Surrogate-model predictions for real and hypothetical materials (not simulated directly).

Task: estimate the ML-r²SCAN and r²SCAN+rVV10 result for SrPb5Se6 (Cm, monoclinic).
Answer: low-frequency dielectric constant 82

Q: What does ML-r²SCAN+rVV10 with HSE06 band edges give for the tetragonal ScVO4 (101)/cubic CaF2 (111) heterointerface, coincidence cell 3?
A: The valence-band offset (film minus the substrate) is 2.26 eV.

Q: What does ML-r²SCAN give for the Mo–Na exchange defect in NaMo2N3 (P63/mmc, hexagonal) (charge: 0)?
A: The energy required to interchange two atoms on nearby lattice sites is 6.07 eV.

Task: estimate the ML-r²SCAN+rVV10 with HSE06 band edges result for hexagonal AgCoO2 (10-10) with a rhombohedral Pt2Te3 (0001) overlayer (remark: this method failed a lab check).
Answer: Ec − EF at the interface 1.13 eV

Task: estimate the ML-r²SCAN+rVV10 with HSE06 band edges result for the tetragonal Zr3GeO8 (101)/tetragonal CuAlS2 (101) heterointerface, coincidence cell 2.
Answer: valence-band offset (film minus the substrate) -2.97 eV

Q: What does ML-r²SCAN give for Co2Si on Si(001), with segregated Sr?
A: The interfacial energy is 0.54 J/m^2.

Q: What does ML-r²SCAN give for the (101) surface of CrMn2Pd (P4/mmm)?
A: The surface energy per unit area is 1.79 J/m^2.

Task: estimate the ML-r²SCAN+rVV10 result for a cubic TiN (100)/orthorhombic Sr3GeO (010) junction (remark: this method failed a lab check).
Answer: ideal work of separation (W_sep) 0.95 J/m^2

Task: estimate the ML-r²SCAN result for amorphous Fe78N12Na10 (remark: a learned potential made the glass).
Answer: formation energy relative to the pure elements 0.11 eV per atom

Q: What does ML-r²SCAN+rVV10 give for a NaTaW2N4(0001) slab (P63/mmc, hexagonal)?
A: The E_vac − EF is 2.48 eV.

Q: What does ML-r²SCAN with HSE06 band edges give for GaN (000-1) contacted by PtSn2 (remark: this method failed a lab check)?
A: The Ec − EF at the interface is 1.56 eV.

Task: estimate the ML-r²SCAN result for the N–O exchange defect in Al11O15N (P1, triclinic) (charge: 0).
Answer: energy required to interchange two atoms on nearby lattice sites -0.23 eV

Task: estimate the ML-HSE06 result for F incorporated on the O sublattice in SrSc2(SeO3)4 (P-1, triclinic) (remark: further charges may be stable).
Answer: (+1/0) CTL above the VBM 2.89 eV

Task: estimate the ML-r²SCAN result for a Fe6Ge2B(013) slab (Pnma, orthorhombic).
Answer: E_vac − EF 4.58 eV

Task: estimate the ML-r²SCAN result for Mn2WSi (Fm-3m, cubic).
Answer: ħω_p 2.35 eV

Q: What does ML-GGA-PBEsol give for CrTi2O6 (Pca21, orthorhombic)?
A: The estimated E_gap is 0.00 eV.